# Learned estimates of DFT results for possibly hypothetical materials (not calculations)

Task: estimate the ML-r2SCAN+U result for MgRu2O4 (space group Fd-3m).
Answer: maximum local magnetic moment 0.89 Bohr magnetons

Task: estimate the ML-r²SCAN result for MgCoH₃ (space group Pm3̄m, No. 221).
Answer: maximum local magnetic moment 1.36 Bohr magnetons

Q: What does ML-r²SCAN give for V₄CoPt₅Zn₄ (space group P4̄2m, No. 111)?
A: The maximum local magnetic moment is 1.85 Bohr magnetons.

Q: What does ML-r²SCAN give for Mo₄P₃S (space group P6₃/mmc, No. 194)?
A: The maximum local magnetic moment is 0.40 Bohr magnetons.

Q: What does ML-r2SCAN+rVV10 give for Ru₃TaTe₄ (space group P3̄m1, No. 164)?
A: The maximum local magnetic moment is 0.381 Bohr magnetons.

Q: What does ML-r²SCAN give for NiAgMo₄S₆ (space group P2₁/c, No. 14)?
A: The maximum local magnetic moment is 0.89 Bohr magnetons.

Q: What does ML-r2SCAN+U+rVV10 give for Na₂CuO₂ (space group Immm, No. 71)?
A: The maximum local magnetic moment is 0.63 Bohr magnetons.

Task: estimate the ML-r²SCAN result for CeHfO₂N (space group Pna2₁, No. 33).
Answer: maximum local magnetic moment 0.87 Bohr magnetons

Task: estimate the ML-r²SCAN result for Ni₅CoPt₅Cu (space group R3m, No. 160).
Answer: maximum local magnetic moment 2.12 Bohr magnetons

Q: What does ML-r²SCAN give for TmTiCo₇Ge₄Rh (space group P1, No. 1) (remark: 4f moments left out)?
A: The maximum local magnetic moment is 1.42 Bohr magnetons.

Task: estimate the ML-r2SCAN+U result for NaCe₂VBr₉ (space group P2/c, No. 13).
Answer: maximum local magnetic moment 2.70 Bohr magnetons

Q: What does ML-r2SCAN+rVV10 give for GdMg₈Zn₇AsSe₈O₇ (space group R3m, No. 160)?
A: The maximum local magnetic moment is 7.0 Bohr magnetons.

Q: What does ML-r²SCAN give for Mn2CrRe2WO12 (space group P42/mcm)?
A: The maximum local magnetic moment is 4.0 Bohr magnetons.

Q: What does ML-PBE0 give for Zr12Sn2ReSiO32 (space group Fmm2)?
A: The maximum local magnetic moment is 1.25 Bohr magnetons.

Q: What does ML-r2SCAN+U+rVV10 give for Mo₂O₂BrF₅ (space group Pc, No. 7)?
A: The maximum local magnetic moment is 0.56 Bohr magnetons.

Q: What does ML-r²SCAN give for Sc6MnCu (space group P21/m)?
A: The maximum local magnetic moment is 3.82 Bohr magnetons.

Task: estimate the ML-r²SCAN result for Ca₂RhIrZn (space group Imm2, No. 44).
Answer: maximum local magnetic moment 0.287 Bohr magnetons

Q: What does ML-r²SCAN give for ZrRuGa (space group Pnma, No. 62)?
A: The maximum local magnetic moment is 0.176 Bohr magnetons.

Q: What does ML-r2SCAN+U give for GaAlV2O8 (space group P-1)?
A: The maximum local magnetic moment is 0.91 Bohr magnetons.

Task: estimate the ML-r²SCAN result for Fe₈Co₂Cu (space group C2/m, No. 12).
Answer: maximum local magnetic moment 2.94 Bohr magnetons

Q: What does ML-r²SCAN give for KV₆Si₈O₂₄ (space group C2/m, No. 12)?
A: The maximum local magnetic moment is 1.76 Bohr magnetons.

Q: What does ML-r2SCANh give for Co₄Sn₃CrS₈ (space group P4̄, No. 81)?
A: The maximum local magnetic moment is 2.96 Bohr magnetons.

Q: What does ML-r²SCAN give for YMn₂Cu₂As₂S₂ (space group P3̄m1, No. 164)?
A: The maximum local magnetic moment is 4.1 Bohr magnetons.

Q: What does ML-r2SCAN+rVV10 give for KSrCa₃Fe₈GaGe₇ (space group P4/nmm, No. 129)?
A: The maximum local magnetic moment is 2.83 Bohr magnetons.